Throughout this document, values are a machine-learned model's estimates of what the named functional would produce, not calculations or measurements. Some random noise has been added.

Density functional theory with ML-r2SCAN puts the relaxed work of separation (impurity left on the energetically preferred surface) for Au(001) on Y2SiO5(-111) with chromium at a dose of 1.3e15 cm^-2 where the two meet (remark: not checked against measurements) at 1.2 J/m2.
[ML-r2SCAN] The work of separation (relaxed separated slabs minus the joined interface, per unit area, with the impurity on its preferred side) for Os(0001) deposited over 8.0 atoms of hydrogen per square nanometre on W-terminated WC(0001) (remark: not checked against measurements) is about 3.9 J/m2.
The ML-r2SCAN data give the work of separation (relaxed separated slabs minus the joined interface, per unit area, with the impurity on its preferred side) for the Sn(100)/Hf-terminated SrHfO3(101) junction incorporating hydrogen at 0.75 monolayer coverage (remark: not checked against measurements) as 0.0 J/m2.
For Cu(111) deposited over hydrogen at an areal density of 7.7 nm^-2 on Ta-terminated tungsten carbide-type TaN(0001) (remark: not checked against measurements), we find the ML-r2SCAN separation energy per unit area (after relaxation, impurity kept on the side that minimizes the energy) to be 2.9 J/m2.
Modelling TaN-terminated ε-TaN-type TaN(11-21) coated with Cr(110), with 4.3 atoms/nm² of aluminum at the boundary (remark: this method has passed no lab check, and failed one on pairs that react) with ML-r2SCAN+rVV10, one finds that the work of separation is about 3.39 J/m2.
For the AgMg(110)-on-Mg-terminated MgB2(0001) interface carrying an amount of boron equivalent to 1 ML (remark: this method has passed no lab check, and failed one on pairs that react), the separation energy per unit area (after relaxation, impurity kept on the side that minimizes the energy) at the ML-r2SCAN+rVV10 level of theory is 1.9 J/m2.
[ML-r2SCAN] The relaxed work of adhesion for the Cu(111)/HfN(001) interface after the addition of 0.44 ML of boron (remark: not checked against measurements) is 2.83 J/m2.
